Estimates, from a fitted model

# ML-estimated thermal conductivity k [W/(m K)]; ML-estimated CTE [10⁻⁶/K]; ML-estimated shear modulus G [gigapascals]
C<sub>12</sub>OF<sub>10</sub>: 2.33 31.3 5.00
LiFeSeO: 5.5 15.3 21.8
Ag<sub>2</sub>S<sub>2</sub>Sr<sub>2</sub>Te: 0.75 15.9 25.0
KZn4As3: 1.66 24.3 19.2
Dy<sub>3</sub>Sc<sub>2</sub>Ta<sub>5</sub>Se<sub>9</sub> (dysprosium scandium tantalum selenide): 3.33 10.8 48.7
YNiBi<sub>3</sub>O<sub>7</sub> (yttrium nickel bismuth oxide): 1.27 10.5 43.7
Dy13In3Se18S6: 0.94 11.3 30.4
SmAs₁₂Ru₄: 3.18 9.2 73
GdMgAgWO<sub>6</sub>: 1.50 9.3 57
RbNaZn<sub>2</sub>SbAs: 1.43 26.6 19.2
Cs3Bi2Br6Cl3: 0.220 35.0 7.3
Cr<sub>2</sub>Pb<sub>6</sub>S<sub>10</sub> (chromium lead sulfide): 0.75 16.6 19.3
Ag<sub>8</sub>GeO<sub>6</sub>: 0.96 12.4 17.0
In0.9Ga0.1Sb: 5.7 5.8 22.7
YSeFO3: 2.32 13.3 27.4
Li<sub>15</sub>Cs<sub>3</sub>Te<sub>12</sub>Sb<sub>2</sub>: 0.70 28.1 10.3